compound	symmetry	system	theory	remark	result
amorphous Fe–Co–Zr–Ge (61 at.% Fe, 13 at.% Co, 7 at.% Zr and 19 at.% Ge)	-	-	ML-r²SCAN	a learned potential made the glass	density 7.8 g/cm³
cubic MgO(100) with an orthorhombic TiGe2(010) overlayer	-	-	ML-r2SCAN+rVV10 with HSE06 band edges	this method failed a lab check	electron barrier 4.3 eV
NbCrN on In2AsP(001)	-	-	ML-r²SCAN	-	interface energy 0.3 J/m²
Ba2FN	R-3m	F–N antisite pair, charge: 0	ML-r²SCAN	-	energy to exchange two nearby atoms 0.7 eV
ZnTe/InAs0.1875P0.5Sb0.3125 on a (110) Ge substrate	-	-	ML-HSE06+SOC	this method failed a lab check	electron barrier from the first layer into the second -0.9 eV
P4Ta3 (1 1 2)	Immm	-	ML-RPBE	-	adsorption energy of O by RPBE -0.9 eV
KLu2Te4	R-3m	-	ML-r²SCAN	-	shear modulus 9 GPa
InIr3Na4S8	R-3m	-	ML-r²SCAN	-	formation energy -0.9 eV/atom
AlB4Ge8MnNb10	P6/mmm	-	ML-r²SCAN	-	plasma frequency 2.6 eV
B3Cr2	Cmcm	V(B) migration, path: the easiest	ML-r2SCAN on a learned potential's paths	-	migration barrier 0.8 eV
amorphous silicon aluminum boron oxide (Al/(Si+Al+B) = 0.11, B/(Si+Al+B) = 0.11)	-	-	ML-r2SCAN with HSE06's shift	a learned potential made the glass; this method failed a lab check	predicted Tauc gap 7.5 eV
amorphous SiGeInOx (Si:Ge:In = 53:41:6)	-	-	ML-r2SCAN+rVV10	a learned potential made the glass	density 3.0 g/cm³